Output of a DFT surrogate for real and hypothetical materials (not simulated directly):

(-111)-oriented triclinic Ca4ReN4 surface in #2 / ML-RPBE / ΔE_H (RPBE) -0.73 eV
hexagonal AlSb in #186 / ML-HSE06 with spin-orbit coupling where it matters, averaged at 300 K, over all directions / HSE06 mean hole effective mass m_h* 0.42 m_0
orthorhombic AgAlTeSe in #24, magnesium substituting for aluminum / ML-r2SCAN+rVV10 with HSE06 band edges (remark: further charges may be stable) / (-/0) thermodynamic transition level above the valence band edge 0.12 eV
(010)-oriented triclinic CaHfTePt3O12 surface in #2, from the bulk band edges / ML-r2SCAN / ionization energy 6.43 eV
Pnma Co2Si(101) on P2/c ScTaO4(110) / ML-r2SCAN+rVV10 with HSE06 band edges (remark: this method failed a lab check) / electron injection barrier 1.89 eV
cubic antiperovskite K3OI (100) grown on hexagonal Ru (10-10) / ML-r2SCAN+rVV10 (remark: this method failed a lab check) / work of separation W_sep 1.94 J m-2
CdP2 in P43212, O on P's site / ML-DD-RSH-CAM (remark: further charges may be stable) / (0/+) thermodynamic transition level above the valence band edge 1.18 eV
Al2O3 covered by Si3Sr / ML-r2SCAN (remark: a learned potential made the glass) / unrelaxed work of separation 1.42 J m-2
Ti3C2Cl2–1L GaTe interface / ML-r2SCAN+rVV10 / unrelaxed work of separation W_sep 0.21 J m-2
rhombohedral Mg16VAl12 in #160 / ML-r2SCAN / Drude plasma energy ħΩ_p 3.04 eV
monoclinic TiFe3Ir2 in #10 / ML-PBEsol with spin–orbit coupling / ρ(300 K) 32.2 μΩ-cm
YF3 (111)–Bi (0001) interface / ML-r2SCAN+rVV10 with HSE06 band edges / electron injection barrier 4.25 eV
RbRu2Te2 in I4/mmm, (001) surface / ML-r2SCAN / electron work function 1.45 eV
Ag3Zn on amorphous SiO2 / ML-r2SCAN (remark: a learned potential made the glass) / unrelaxed work of separation 0.17 J m-2
monoclinic Ca3CdO4F4 in #15 / ML-r2SCAN+rVV10 / hole effective mass m_p* 5.6 m_0
amorphous 43SiO2–30GeO2–27WO3 (mol%) / ML-r2SCAN+rVV10 (remark: a learned potential made the glass) / ΔE_f -2.34 eV atom⁻¹